Predictions of a model fitted to DFT for known or invented materials (not calculations):

compound, symmetry, theory, elastic shear modulus [GPa]
CuNi8Ti3, R3m, ML-DFT-r2SCAN, 91
Mn8Ti3Sc, R3m, ML-DFT-PBEsol, 69